{"formula": "CaPd2AsP", "sg": "I4/mmm", "xc": "ML-DFT-r2SCAN", "atomization energy per atom [eV atom⁻¹]": 4.1}
{"formula": "TlI2F", "sg": "#52", "xc": "ML-r2SCAN+rVV10", "energy difference between the first and second conduction bands [eV]": 0.1}
{"formula": "Ag3ScGeO5", "sg": "#2", "xc": "ML-DFT-r2SCAN", "electron effective mass along c [m₀]": 0.5}
{"formula": "Ni2GaAs", "sg": "#8", "xc": "ML-DFT-r2SCAN", "DOS at E_F [per eV per atom]": 0.38}
{"formula": "RbLaO2 (10-14) [R-3m] on top of SiC2N4 (100) [Pn-3m]", "xc": "ML-r2SCAN+rVV10", "interface dipole barrier [eV]": -3.2}
{"formula": "NdCo3P2", "sg": "#59", "xc": "ML-DFT-r2SCAN", "bulk modulus under hydrostatic loading [GPa]": 160}
{"formula": "C4H8Cl2SnO2", "sg": "#15", "xc": "ML-r2SCAN+SOC", "CB spin splitting [meV]": 0}
{"formula": "C13F18N4S", "sg": "P-1", "xc": "ML-r2SCAN+rVV10 shifted to the HSE06 gap", "birefringence Δn at 589 nm": 0.4}
{"formula": "HfN (100) [Fm-3m] on top of TbAs (100) [Fm-3m]", "xc": "ML-r2SCAN+rVV10", "CPD [eV]": -1.8}
{"formula": "BaAg4In2", "sg": "R-3m", "xc": "ML-DFT-r2SCAN", "position of the lowest plasmon resonance [eV]": 8}
{"formula": "Ba5Ti2Tc2O13", "sg": "#63", "xc": "ML-DFT-r2SCAN", "bulk-to-shear modulus ratio": 1.8}
{"formula": "SrCl2", "sg": "#225", "case": "at 300 K", "xc": "ML-DFT-r2SCAN", "lattice thermal conductivity κ_L for 100 nm grains [W/(m·K)]": 2.6}
{"formula": "C5H4IClCuN", "sg": "#14", "xc": "ML-r2SCAN+rVV10", "energy spacing of the two uppermost valence bands [eV]": 0.00}
{"formula": "CoPtZn2", "sg": "#123", "xc": "ML-DFT-r2SCAN", "interband part of Im ε(ω) at a photon energy of 0.75 eV": 34}
{"formula": "Fe2Ti5O13", "sg": "P-1", "xc": "ML-r2SCAN+U", "stiffness coefficient c13 [GPa]": 144}
{"formula": "P-4m2 InGaAs2(112) [zincblende (110)] on P63/m Ba4Ta2O9(10-10)", "xc": "ML-r2SCAN+rVV10", "interface dipole barrier [eV]": 2.0}
{"formula": "Gd2Mo4O15", "sg": "#2", "xc": "ML-r2SCAN shifted to the HSE06 gap", "energy at which direct absorption first reaches 10 per micrometre [eV]": 4.9}
{"formula": "Zr4Sb12Ir3Rh4O", "sg": "#162", "xc": "ML-DFT-r2SCAN", "θ_Debye [K]": 311}
{"formula": "TaCo2P", "sg": "#62", "xc": "ML-DFT-r2SCAN", "reflectance (λ = 550 nm) [%]": 54}
{"formula": "RbNa2DySc2F12", "sg": "#2", "xc": "ML-DFT-r2SCAN", "m_h* along c [m₀]": 21}
{"formula": "Sr5Hf6P10", "sg": "#38", "xc": "ML-r2SCAN+rVV10", "ρ_0λ along the best axis [×10⁻¹⁶ Ω m²]": 23}
{"formula": "La3SnS2", "sg": "#139", "xc": "ML-r2SCAN+rVV10", "real part of the dielectric constant at a wavelength of 633 nm": 3}
{"formula": "rutile-like MnC4N6", "xc": "ML-DFT-r2SCAN", "MFA critical temperature T_c [K]": 39}
{"formula": "La9Ga3N2", "sg": "#164", "xc": "ML-DFT-r2SCAN", "bulk-to-shear modulus ratio": 1.8}